{"formula": "CuTeSeCl", "sg": "P21/c, #14", "xc": "ML-r2SCAN+rVV10", "highest LO phonon frequency at Γ [cm-1]": 255}
{"formula": "CoIr2O4", "sg": "Imma, #74", "xc": "ML-r2SCAN+U", "phonon free energy at 50 K [meV/atom]": 68.4}
{"formula": "RbScGeS4", "sg": "Cm, #8", "xc": "ML-r2SCAN+rVV10 shifted to the HSE06 gap", "n(589 nm)": 2.31}
{"formula": "Ba4GeTe2", "sg": "C222, #21", "case": "T = 300 K", "xc": "ML-r2SCAN+rVV10", "percent of heat-carrying phonon scattering due to four-phonon processes": 8.5}
{"formula": "K2PtSe2", "sg": "Ibam", "xc": "ML-r2SCAN+rVV10 and HSE06", "optical reflectivity at photon energies below Eg": 0.147}
{"formula": "Ca3Pd4In2Ga2", "sg": "P-3m1, #164", "xc": "ML-r2SCAN", "spectral width of the indefinite-permittivity range [eV]": 0.000}
{"formula": "CuRh2Se4", "sg": "C2/m, #12", "xc": "ML-r2SCAN", "interband ε2 at 0.5 eV": 34.8}
{"formula": "Sr3Ga2As4", "sg": "C2/c", "case": "Sr on As's site, in the growth that favours it most", "xc": "ML-r2SCAN with HSE06 band edges", "remark": "further charges may be stable", "E_form at the VBM (q = +2) [eV]": 2.28}
{"formula": "RuTe2", "sg": "Pa-3, #205", "case": "F substitutional on Te (FTe), at the defect's most favorable μ limit", "xc": "ML-r2SCAN with HSE06 band edges", "remark": "further charges may be stable", "E_form at the VBM (q = 0) [eV]": 2.01}
{"formula": "BaSrPt8B2", "sg": "P6/mmm", "xc": "ML-r2SCAN", "Debye temperature TD [K]": 253}
{"formula": "Ba3Sr5CuSb3", "sg": "P3m1, #156", "xc": "ML-r2SCAN", "elastic tensor component C44 [GPa]": 12.0}
{"formula": "Sr2Al2HfO7", "sg": "P-421m, #113", "case": "T = 300 K", "xc": "ML-r2SCAN", "heat capacity at constant volume (Cv) [MJ/(m³ K)]": 2.11}